Machine-learning estimates, not calculations

Si2N2O(110) (sinoite structure) with a Ru(0001) overlayer was studied in ML-r2SCAN+rVV10 (remark: this method failed its lab check), where its work of separation equals 2.14 J m-2.
F-43m BeS(110) on I4/mmm KrF2(112) was studied in ML-r2SCAN+rVV10, where its work of separation equals 1.14 J m-2.
Nb5B6(010) covered by SrSn(001) was studied in ML-r2SCAN+rVV10, where its work of separation equals 2.31 J m-2.
BaMoO4(101) covered by Ti3Al(10-10) was studied in ML-r2SCAN+rVV10 (remark: this method failed a lab check: work of separation), where its work of separation equals 2.06 J m-2.
trigonal GeO2(10-10) covered by SrZnO2(001) was studied in ML-r2SCAN+rVV10, where its work of separation equals 2.73 J m-2.
Within ML-r2SCAN+rVV10, CrB(010) covered by ThP(100) is found to have a work of separation of 3.59 J m-2.
Within ML-r2SCAN+rVV10, BaSnO3(110) covered by Ag2F(01-11) (remark: this method failed a lab check: work of separation) is found to have a work of separation of 1.32 J m-2.
Within ML-r2SCAN+rVV10, FeNi3(110) covered by Hf5Te4(100) is found to have a work of separation of 2.61 J m-2.
Within ML-r2SCAN+rVV10, AlGaN2(010) [wurtzite (10-10)] covered by ZrNi3(10-11) (remark: this method failed a lab check: work of separation) is found to have a work of separation of 2.84 J m-2.
Within ML-r2SCAN+rVV10, TiAl-terminated Ti3AlN(001) (antiperovskite structure) with a CuAu(101) overlayer (remark: this method has passed no lab check, and failed one on pairs that react) is found to have a work of separation of 2.97 J m-2.
Within ML-r2SCAN+rVV10, LaAlO3(10−10) (rhombohedral perovskite structure) with an Al3Sc(111) overlayer (remark: this method failed a lab check: a work of adhesion's change between two substrates) is found to have a work of separation of 1.29 J m-2.
Within ML-r2SCAN+rVV10, KInTe2(211) covered by SrHg(110) (remark: this method failed a lab check: work of separation) is found to have a work of separation of 0.94 J m-2.
Within ML-r2SCAN+rVV10, Cmcm LaRh(001) on Fm-3m Ag(111) is found to have a work of separation of 1.9 J m-2.
BP(110) covered by ZnAs2(010) was studied in ML-r2SCAN+rVV10, where its work of separation equals 0.89 J m-2.
P63mc CdBr2(0001) [4H polytype] on P-31m PbSb2O6(11-20) was studied in ML-r2SCAN+rVV10, where its work of separation equals 0.22 J m-2.
Na2O(111) (antifluorite structure) with a Cu(001) overlayer was studied in ML-r2SCAN+rVV10 (remark: this method failed a lab check: a work of adhesion's change between two substrates), where its work of separation equals 0.57 J m-2.